crystal, space group, theory, rms Fermi velocity [×10⁵ m/s]
Al₄Rh₅Mo, P4/mmm, ML-r2SCAN, 6.1
Mo₃Ti₂Si₂, R3m, ML-r2SCAN, 2.6
BaYIn₂Ge₂W₆₂, I4mm, ML-r2SCAN, 4.9
YRhIr, P-6m2, ML-r2SCAN, 4.1
InSiSn2Pt6, P63/mmc, ML-r2SCAN, 7.0
In₃AlPt₁₂, C2/m, ML-r2SCAN, 3.3
ZnMgEu₄Li₂, F4̄3m, ML-r²SCAN+rVV10, 2.3
NiCoRhO6, P-31c, ML-r²SCAN+U, 1.6
Sr2Gd4ZrTe9F5, P-4m2, ML-r2SCAN, 7.1
In3IrSn3, Pmc21, ML-r2SCAN, 6.8
Ni₈Cu₇InMn₂Mg₂, P3, ML-r2SCAN, 4.4
PtCuPd₂, P4/mmm, ML-r2SCAN, 4.7
IrNb₅, Cmmm, ML-r2SCAN, 5.8
Mg₄GeNb₄, I4/mmm, ML-r2SCAN, 3.8
Zr2BIr3Si4, P-4m2, ML-r2SCAN, 4.7
Ta₃Hf₃SbS, Imm2, ML-r2SCAN, 3.0
In₄NdB, P6/mmm, ML-r2SCAN, 8
Ti7Rh6, R-3m, ML-r2SCAN, 2.2
CuPtSi, P4/nmm, ML-r2SCAN, 7.7
IrGa₂Te₆, P3̄1m, ML-r²SCAN+rVV10, 4.6
IrAgSr₂O₆, Fm3̄m, ML-r2SCAN, 2.2
Pd₃CoP₂, Ibam, ML-r2SCAN, 4.2
Mn₈VGa₃, R3m, ML-r2SCAN, 2.0
Al₂Mg₅Ni, Pbam, ML-r2SCAN, 7.4